Estimated by a model fitted to DFT

## hexagonal ruthenium(10-11) on a trigonal ThCu2P2(10-11) substrate
estimated r2SCAN+rVV10 results
remark: this method failed a lab check: work of separation
work per unit area to separate the interface into two free surfaces: 3.1 J/m²

## hexagonal molybdenum monocarbide (10-10) on a rhombohedral AgScO2(01-12) substrate
estimated r2SCAN+rVV10 results
remark: this method failed a lab check: work of separation
work per unit area to separate the interface into two free surfaces: 1.5 J/m²

## orthorhombic dimolybdenum carbide (010) on a trigonal magnesium antimonide (0001) substrate
estimated r2SCAN+rVV10 results
remark: this method failed a lab check: work of separation
work per unit area to separate the interface into two free surfaces: 2.4 J/m²

## tetragonal Hf3Te2(001) on a tetragonal V3B2(100) substrate
estimated r2SCAN+rVV10 results
work per unit area to separate the interface into two free surfaces: 1.5 J/m²

## cubic germanium(100) on a tetragonal manganese dioxide (100) substrate
estimated r2SCAN+rVV10 results
work per unit area to separate the interface into two free surfaces: 1.7 J/m²

## delafossite PtCoO2(01-12) on a monoclinic zirconium tritelluride (001) substrate
estimated r2SCAN+rVV10 results
work per unit area to separate the interface into two free surfaces: 0.9 J/m²

## cubic FeNi3(111) on a cubic boron arsenide (110) substrate
estimated r2SCAN+rVV10 results
remark: this method failed a lab check: work of separation
work per unit area to separate the interface into two free surfaces: 2.7 J/m²

## tetragonal niobium phosphide (001) on a hexagonal tantalum disilicide (0001) substrate
estimated r2SCAN+rVV10 results
work per unit area to separate the interface into two free surfaces: 4.8 J/m²

## α-CaF2(111) on a rhombohedral bismuth telluride (0001) substrate
estimated r2SCAN+rVV10 results
work per unit area to separate the interface into two free surfaces: 0.2 J/m²

## cubic iron(II,III) oxide (100) on an orthorhombic Sr3P4(100) substrate
estimated r2SCAN+rVV10 results
remark: this method failed a lab check: work of separation
work per unit area to separate the interface into two free surfaces: 1.1 J/m²

## Fm-3m Al(111) on R-3 ZnSnF6(11-20)
estimated r2SCAN+rVV10 results
remark: this method failed a lab check: work of separation
work per unit area to separate the interface into two free surfaces: 1 J/m²

## tetragonal calcium peroxide (001) on a NaCl-type neodymium nitride (100) substrate
estimated r2SCAN+rVV10 results
work per unit area to separate the interface into two free surfaces: 2.3 J/m²

## tetragonal magnesium fluoride (110) on a rhombohedral magnesium carbonate (10-14) substrate
estimated r2SCAN+rVV10 results
work per unit area to separate the interface into two free surfaces: 0.5 J/m²

## tetragonal TiAlN2(001) [rock salt (100)] on a cubic ruthenium aluminide (100) substrate
estimated r2SCAN+rVV10 results
work per unit area to separate the interface into two free surfaces: 6.3 J/m²

## yttrium(0001)/tungsten dioxide (111) stack
estimated r2SCAN+rVV10 results
remark: this method has passed no lab check, and failed one on pairs that react
reversible work per unit area to separate the interface into two free surfaces: 2.8 J/m²

## monoclinic Pd7Se2(001) on an orthorhombic Bi2GeO5(110) substrate
estimated r2SCAN+rVV10 results
remark: this method failed a lab check: work of separation
work per unit area to separate the interface into two free surfaces: 0.9 J/m²

## face-centered cubic platinum(111) on a rhombohedral diyttrium carbide (10-14) substrate
estimated r2SCAN+rVV10 results
work per unit area to separate the interface into two free surfaces: 4 J/m²

## orthorhombic niobium monoboride (111) on an antiferroelectric lead zirconate (011) substrate
estimated r2SCAN+rVV10 results
remark: this method failed a lab check: work of separation
work per unit area to separate the interface into two free surfaces: 1.9 J/m²

## hexagonal hafnium(10-11) on a cubic zinc gallate (110) substrate
estimated r2SCAN+rVV10 results
remark: this method failed a lab check: work of separation
work per unit area to separate the interface into two free surfaces: 3.7 J/m²

## indium(101)/β-silicon nitride-structured silicon nitride (0001) stack
estimated r2SCAN+rVV10 results
remark: this method failed its lab check
reversible work per unit area to separate the interface into two free surfaces: 0.9 J/m²

## strontium(001)/B-terminated rhenium diboride (0001) stack
estimated r2SCAN+rVV10 results
remark: this method has passed no lab check, and failed one on pairs that react
reversible work per unit area to separate the interface into two free surfaces: 2.2 J/m²

## P63/mmc Cr2AlC(10-10) on Cmc21 BaZnF4(010)
estimated r2SCAN+rVV10 results
remark: this method failed a lab check: work of separation
work per unit area to separate the interface into two free surfaces: 0.5 J/m²

## P4/mmm CoPt(101) on Pbam Ru5Si3(010)
estimated r2SCAN+rVV10 results
work per unit area to separate the interface into two free surfaces: 3.8 J/m²

## cubic iron rhodium (100) on a cubic germanium telluride (100) substrate
estimated r2SCAN+rVV10 results
remark: this method failed a lab check: work of separation
work per unit area to separate the interface into two free surfaces: 2.3 J/m²